{"formula": "orthorhombic ordered ScSn0.5Si0.5", "sg": "Pmmn, orthorhombic", "xc": "ML-r²SCAN", "Debye temperature θ_D [K]": 393}
{"formula": "orthorhombic C2Ag6O6As2Pu", "sg": "P212121, orthorhombic", "xc": "ML-r2SCAN+rVV10", "Debye temperature θ_D [K]": 205}
{"formula": "hexagonal LaGa2Zn3", "sg": "P6/mmm, hexagonal", "xc": "ML-r²SCAN", "Debye temperature θ_D [K]": 292}
{"formula": "triclinic Au8Rh2Al", "sg": "P-1, triclinic", "xc": "ML-r²SCAN", "Debye temperature θ_D [K]": 180}
{"formula": "orthorhombic Y2NiRhAl4", "sg": "Amm2, orthorhombic", "xc": "ML-r²SCAN", "Debye temperature θ_D [K]": 405}
{"formula": "Na2La2Ti3O10", "sg": "I4/mmm", "xc": "ML-r²SCAN", "Debye temperature θ_D [K]": 525}
{"formula": "orthorhombic Sc2ZnBi6Se13", "sg": "Iba2, orthorhombic", "xc": "ML-r²SCAN", "Debye temperature θ_D [K]": 185}
{"formula": "ZrTi2Ru", "sg": "Immm", "xc": "ML-r²SCAN", "Debye temperature θ_D [K]": 417}